Estimates, from a fitted model

Columns: ML-estimated band gap E_g [eV]; ML-estimated modulus of rigidity [GPa]; ML-estimated Debye temperature [kelvins]
GePt2I4O16, 2.38 25.7 260
TlHg3Sb2I3, 1.51 9.5 107
SbSe3Yb, 0.73 19.1 186
P0.9V0.1SbO5, 3.43 48.0 462
CuSiAsO (space group R3m, No. 160), 1.62 29.1 293
Nd2ZrO2S3 (space group Pnma, No. 62), 2.29 48.7 339
Hg3Te2WO10, 3.35 20.3 197
Pb4Se6P2O21, 4.32 20.0 248
KGaSeO, 3.13 18.4 246
NaLiS, 4.03 24.4 445
SrHf0.15Ti0.85O3, 3.26 105 500
PrZn0.8Ca0.2AsO, 1.66 43.8 314
Ga3SeO2, 2.59 31.7 290
Ba5Au3O9F, 2.36 32.0 253
K2Ge(AsSe3)2, 1.67 9.8 167
Na2In2SiSe6, 2.64 10.7 176
TmNb3Se6, 0.51 46.4 275
LiAg3TiSe4, 1.71 11.7 174
CaTe0.04Ir0.96O3, 0.32 66 398
Sm0.96Pr0.04BSb2O8, 3.47 55 412
CdCsLaSe3, 2.74 12.4 154
Rb3Nd2P3S12, 3.08 12.3 212
Cu3As0.26Sb0.74S4, 1.00 28.1 307
Sr2Mo2As2O13, 3.29 40.2 386
SrAg2SnS4, 1.59 15.8 196
CeSbS2O (space group P4/nmm, No. 129), 0.89 30.5 258
Fe2Na14O9, 1.98 25.0 420
BeGeP2, 1.83 67 554
BaNaScGe2O7 (space group P21/m, No. 11), 4.97 39.3 404
Ti6Tl5AgS27, 1.20 14.8 213
Ca3MnScO6, 2.59 76 547
ZnZrO3, 5.07 73 503